Values estimated by a neural network for possibly hypothetical materials:

[ML-PBE0] ordered Ba0.25Sr1.75TlNbO6 (P-43m): ion-clamped dielectric constant = 4.44
[ML-HSE06 hybrid DFT] CaSn3Cl8 (R-3m): ion-clamped dielectric constant = 3.78
[ML-r2SCAN+rVV10 and HSE06] Hf7O11N2 (P-3m1): ion-clamped dielectric constant = 4.93
[ML-r2SCAN+U and HSE06] La4Cr2O9 (P-3c1): ion-clamped dielectric constant = 4.40
[ML-r2SCAN meta-GGA] Mg3ScN3 (Pnma): ion-clamped dielectric constant = 5.76
[ML-r2SCAN+U and HSE06] La2AlVO6 (P2_1/c): ion-clamped dielectric constant = 4.49
[ML-HSE06 hybrid DFT] ordered K0.5Li0.5PO3 (Cmce): ion-clamped dielectric constant = 2.23
[ML-HSE06 hybrid DFT] SrGe4O9 (C2): ion-clamped dielectric constant = 3.16
[ML-r2SCAN meta-GGA] Mg3CdO4 (Cmmm): electronic part of the relative permittivity at the r²SCAN level = 3.53
[ML-r2SCAN meta-GGA] NaInSi3C4 (Pmn2_1): electronic part of the relative permittivity at the r²SCAN level = 6.78
[ML-r2SCAN meta-GGA] GdAgS2 (P21/c): electronic part of the relative permittivity at the r²SCAN level = 7.77
[ML-r2SCAN+U and HSE06] SrMoF5 (C2/c): ion-clamped dielectric constant = 2.09
[ML-r2SCAN meta-GGA] Cs2RbTeF (Imma): ion-clamped dielectric constant = 3.36
[ML-r2SCANh] Ag2SeS4 (P1): ion-clamped dielectric constant = 6.51
[ML-r2SCAN meta-GGA] W10S19 (Pmc2_1): electronic part of the relative permittivity at the r²SCAN level = 10.7
[ML-r2SCAN and HSE06] Ac2NdH9O9 (C2/m): ion-clamped dielectric constant = 2.92
[ML-HSE06 hybrid DFT] GdCu2O4 (I4_1/a): ion-clamped dielectric constant = 5.97
[ML-HSE06 hybrid DFT] La3Bi5O12 (P4_1): ion-clamped dielectric constant = 4.59
[ML-r2SCAN meta-GGA] MgYAgS3 (C2/m): ion-clamped dielectric constant = 6.57
[ML-r2SCAN meta-GGA] Ba2TiTeO6 (P6_3/mmc): electronic part of the relative permittivity at the r²SCAN level = 5.18
[ML-r2SCAN meta-GGA] Cd7Te6S (R3m): electronic part of the relative permittivity at the r²SCAN level = 7.35
[ML-r2SCAN and r2SCAN+rVV10] TiIrAs (F-43m): ion-clamped dielectric constant = 17.1
[ML-r2SCAN meta-GGA] C4S2F12 (P21/c): electronic part of the relative permittivity at the r²SCAN level = 2.18
[ML-r2SCAN+U and HSE06] KFeMo2O8 (P-3m1): ion-clamped dielectric constant = 3.28
[ML-r2SCAN meta-GGA] Ta2BiP2O8F7 (P2_1): ion-clamped dielectric constant = 2.82
[ML-HSE06 hybrid DFT] CsYTiO4 (P4/nmm): ion-clamped dielectric constant = 3.70
[ML-r2SCAN meta-GGA] HfZn4Ge3S4O24 (P312): ion-clamped dielectric constant = 3.17
[ML-r2SCAN+rVV10 and HSE06] PbBiGaHf2Ti3O16 (P-1): ion-clamped dielectric constant = 5.09
[ML-r2SCAN meta-GGA] Ba3Ga3TaSi2O14 (P321): electronic part of the relative permittivity at the r²SCAN level = 3.32
[ML-r2SCAN+U and HSE06] RaCaFe4O7 (Cc): ion-clamped dielectric constant = 4.20
[ML-r2SCAN+U and HSE06] Ba3Si2Ni7O14 (Amm2): ion-clamped dielectric constant = 3.74
[ML-HSE06 hybrid DFT] BiAlO3 (P-1): ion-clamped dielectric constant = 4.05